Within ML-r2SCAN, a-Ga2O3–P2O5–Al2O3 (83 mol% Ga2O3, 12 mol% P2O5, 5 mol% Al2O3) (remark: a learned potential made the glass) is found to have a static k value of 9.7.

Within ML-r2SCAN, a-Ge2Sb42S56 (at.%) (remark: a learned potential made the glass) is found to have a static k value of 19.3.

Within ML-r2SCAN, amorphous C45Bi37Nb10Ti8 oxide (remark: a learned potential made the glass) is found to have a static k value of 18.7.

a-Ta2O5–Al2O3 (88 mol% Ta2O5, 12 mol% Al2O3) was studied in ML-r2SCAN (remark: a learned potential made the glass), where its static k value equals 16.6.

Within ML-r2SCAN, amorphous Si57P26Ca17 oxide (remark: a learned potential made the glass) is found to have a static k value of 5.23.

Within ML-r2SCAN, a-La0.86Si0.14O1.32N0.16 (remark: a learned potential made the glass) is found to have a static k value of 25.0.

a-Y0.89Al0.11O0.61N0.59 was studied in ML-r2SCAN (remark: a learned potential made the glass), where its static k value equals 20.3.

a-Ta2O5–CaO–P2O5 (47 mol% Ta2O5, 48.5 mol% CaO, 4.5 mol% P2O5) was studied in ML-r2SCAN (remark: a learned potential made the glass), where its static k value equals 15.3.